Estimates, from a fitted model

Columns: ML-estimated shear modulus [GPa]; ML-estimated bulk modulus B [GPa]; ML-estimated hardness [gigapascals]; ML-estimated energy of formation [eV/atom]
F5 Na1 Ti1 | 19 28.6 2.0 -3.43
Zr₀.₉₅Sn₀.₀₅O₂ | 90 182 10 -3.73
La3Zr2F17 | 29 55 3.4 -4.22
Ir₀.₉₇Pd₀.₀₃ | 200 348 2.0 0.03
K1 O1 Rb1 | 11 29.7 1.0 -1.24
Nd2 O15 Rh6 W1 | 66 180 10 -1.80
Ba0.95K0.05Fe2As2 (space group Fmmm) | 38 67 3.5 -0.62
Fe₀.₉₇₀₂Mn₀.₀₀₉₈Mg₀.₀₁Ca₀.₀₁CO₃ | 44 118 3.5 -1.58
Al1 Pd2 Ti1 (space group Fm3̄m) | 38 155 4.5 -0.70
Cl5 V1 | 5.7 9.5 1.0 -1.08
Sn4Au3 | 20 76 1.8 -0.15
Eu2Tm2SO5 | 58 130 7.1 -3.54
Eu5 Mg1 Pb3 | 20 32.2 1.3 -0.68
Al₁₈.₁₈V₂In₂.₀₂ | 43 87 3.4 -0.10
Ca₀.₄₂Ni₄Sb₂.₁₁Sn₉.₈₉ | 40 87 3.8 -0.24
Si1 Sn1 Ti2 | 64 119 7.1 -0.60